# Approximate values from a learned model for real and hypothetical materials (not first-principles results)

ML-r²SCAN run on IrGe in No. 191 finished: root-mean-square Fermi velocity = 10 ×10⁵ m/s
ML-r²SCAN run on Cu2CdSi3S8 in No. 166 finished: crystal density = 3.9 g cm⁻³
ML-r²SCAN run on TiCu12Al3B2 in No. 115 finished: total DOS at the Fermi energy = 0.30 per eV per atom
ML-r²SCAN run on InScF6 in No. 148 finished: isochoric specific heat capacity (298 K) = 0.61 J/(g K)
ML-r²SCAN + SOC run on Ga4SnO7 in No. 31 finished: valence-band spin-splitting constant = 0.077 eV Å
ML-r²SCAN shifted to the HSE06 gap run on Mg3PuRe2N8 in No. 164 finished: direct optical absorption onset E_onset at 1 μm⁻¹ = 2.1 eV
ML-r²SCAN+rVV10 run on AlP2S8 in No. 118 finished: ab-plane effective electron mass = 4 mₑ
ML-r²SCAN run on Co7Ga2 in No. 162 finished: σ_abs/V for a small spherical nanoparticle in water at λ = 700–1350 nm = 4.4 μm²/μm³
ML-r²SCAN+U shifted to the HSE06 gap run on SrHg2F6 in No. 162 finished: no(589 nm) = 1.6
ML-r²SCAN+U shifted to the HSE06 gap run on Bi2FeNbO7 in No. 74 finished: birefringence value (Δn) at λ = 589 nm = 0.08
ML-r²SCAN run on SrZrTl4 in No. 191 finished: stiffness coefficient c12 = 49 GPa
ML-r²SCAN run on Tc5O in No. 131 finished: unscreened Drude plasma frequency ħω_p = 5.5 eV